Machine-learning estimates, not calculations

tetragonal Zr5Te4 (110)/orthorhombic BaPd (111) was studied in ML-estimated r²SCAN+rVV10, where its interfacial work of separation equals 1.04 J/m2. V(110) on YF3(111) (β-YF3 structure) was studied in ML-estimated r²SCAN+rVV10 (remark: this method failed a lab check: a work of adhesion's change between two substrates), where its interfacial work of separation equals 1.14 J/m2. Within ML-estimated r²SCAN+rVV10, hexagonal TaS2 (0001)/β-Ag2MoO4 (111) (remark: this method failed a lab check: work of separation) is found to have an interfacial work of separation of 0.44 J/m2. hexagonal Zr5Al3C (10-10)/tetragonal InGaP2 (112) [zincblende (110)] was studied in ML-estimated r²SCAN+rVV10 (remark: this method failed a lab check: work of separation), where its interfacial work of separation equals 2.26 J/m2. cubic RuAl (110)/orthorhombic YFeO3 (100) was studied in ML-estimated r²SCAN+rVV10 (remark: this method failed a lab check: work of separation), where its interfacial work of separation equals 2.35 J/m2. Within ML-estimated r²SCAN+rVV10, orthorhombic Bi2GeO5 (110)/monoclinic Al2O3 (100) is found to have an interfacial work of separation of 1.11 J/m2. pyrite-type PdAs2 (111)/hexagonal TaSi2 (0001) was studied in ML-estimated r²SCAN+rVV10, where its interfacial work of separation equals 2.81 J/m2. bcc Ta (110)/tetragonal SrGa4 (112) was studied in ML-estimated r²SCAN+rVV10, where its interfacial work of separation equals 2.83 J/m2. bcc Mo (110)/orthorhombic Rb2P3 (001) was studied in ML-estimated r²SCAN+rVV10 (remark: this method failed a lab check: work of separation), where its interfacial work of separation equals 0.47 J/m2. Within ML-estimated r²SCAN+rVV10, L12 CuAu3 (110)/cubic HfN (100) is found to have an interfacial work of separation of 2.41 J/m2. α-Pt2Si (100)/orthorhombic Sr3As4 (110) was studied in ML-estimated r²SCAN+rVV10 (remark: this method failed a lab check: work of separation), where its interfacial work of separation equals 1.68 J/m2. Within ML-estimated r²SCAN+rVV10, the Sc2Si2O7 (110) (thortveitite type)/Be (0001) interface (remark: this method failed a lab check: a work of adhesion's change between two substrates) is found to have an interfacial work of separation of 0.78 J/m2.